Approximate values from a learned model for possibly hypothetical materials (not simulated directly)

Task: estimate the ML-HSE06 result for SrCa4Al5Sn (#187).
Answer: predicted bandgap 0.0 eV

Q: What does ML-r²SCAN give for Li4ScBF10 (#14)?
A: The hole effective mass is 23 m_e.

Task: estimate the ML-r²SCAN and r²SCAN+rVV10 result for Ba3Ge2S7 (#2).
Answer: optical dielectric constant 4.7

Q: What does an ML model of a dielectric-dependent hybrid + SOC give for the BaGeO3/NaTaO3 heterojunction, pseudomorphic on AgNbO3(001) (remark: this method failed a lab check)?
A: The CBM of the second layer relative to the first layer is 2.1 eV.

Q: What does ML-r²SCAN give for Zn16Te3SO24 (#15)?
A: The m_e* is 0.3 m_e.

Q: What does an ML model of a learned potential give for melt-quenched amorphous Si0.86Sr0.14O1.399N0.307?
A: The ρ is 2.7 g/cc.

Q: What does ML-r²SCAN+rVV10 give for La4GeS3 (#13)?
A: The E_form is -2.1 eV/atom.

Q: What does ML-r²SCAN give for GeC (#148)?
A: The r2SCAN electronic dielectric constant is 7.4.

Q: What does ML-r²SCAN with HSE06 band edges give for the VPt–InAlAs2(001) interface (remark: this method failed a lab check)?
A: The electron injection barrier is 0.6 eV.

Task: estimate the ML-r²SCAN+D3 result for melt-quenched amorphous S19Ga7Se74 (remark: a learned potential made the glass).
Answer: per-atom formation energy 0.0 eV/atom

Task: estimate the ML-r²SCAN result for largely disordered Pt3La on amorphous Al2O3 (remark: a learned potential made the glass).
Answer: unrelaxed W_sep 2.5 J/m²

Q: What does ML-r²SCAN, from the Fermi surface give for V3Mn4Ga (#47)?
A: The direction-averaged plasma frequency is 3.8 eV.

Task: estimate the ML-r²SCAN result for Mo3Ru5Pt13Rh3 (#160).
Answer: bulk modulus B 290 GPa

Task: estimate the ML-r²SCAN+rVV10 result for a Ru(0001) coating on SiO2(111) (α-cristobalite structure) (remark: this method failed a lab check).
Answer: separation work 0.9 J/m²

Q: What does ML-r²SCAN+rVV10 with HSE06 band edges give for the PrN(100) [Fm-3m]/GaAs(100) [F-43m] interface (remark: 4f levels left out)?
A: The VBM of the film relative to the substrate is -0.7 eV.

Task: estimate the ML-r²SCAN result for Ba2Ca6La5Sb8 (#187).
Answer: shear elastic modulus 26 GPa

Q: What does ML-r²SCAN give for Ba2AmHfO6 (#123)?
A: The shear elastic modulus is 79 GPa.

Q: What does ML-r²SCAN with HSE06 band edges give for V(P) in MgBaSi2P4 (#82) (remark: further charges may be stable)?
A: The (0/−) thermodynamic transition level above the valence band edge is 1.3 eV.

Q: What does ML-r²SCAN+rVV10 give for Ag(001) on NaTaO3(010) (orthorhombic perovskite structure) (remark: this method failed a lab check)?
A: The separation work is 0.5 J/m².

Task: estimate the ML-r²SCAN+rVV10 result for AlAsO4(0001) [P3121]/SrMg2Sb2(0001) [P-3m1] (remark: this method failed a lab check).
Answer: ideal work of separation (W_sep) 1.5 J/m²

Task: estimate the ML-r²SCAN result for Ba4Ta2MoO12 (#166).
Answer: r2SCAN electronic dielectric constant 4.6

Task: estimate the ML model of a dielectric-dependent hybrid + SOC result for the β-Al1.25Ga0.75O3/β-Al0.25In0.25Ga1.5O3 heterojunction, pseudomorphic on β-Al0.75Ga1.25O3(−201) (remark: this method failed a lab check).
Answer: VBM of the first layer relative to the second layer -0.5 eV

Q: What does ML-r²SCAN give for YScZn4 (#71)?
A: The E_form is -0.4 eV/atom.

Task: estimate the ML-r²SCAN+rVV10 result for Bi2TeSe2 (R-3m).
Answer: directionally averaged lattice thermal conductivity κ_l at room temperature for a monoisotopic composition (Peierls–Boltzmann equation, r2SCAN) 1.7 W/(m·K)